crystal & symmetry & case & method & migration barrier [eV] \\
\hline
Ba$_{2}$SiP$_{4}$ & No. 122 & migration of the Si vacancy, ion charge: 3, path: the easiest & ML-HSE06 on a learned potential's paths & 1.45 \\
NdNiB & No. 129 & B interstitial migration, path: the easiest & ML-r2SCAN on a learned potential's paths & 1.21 \\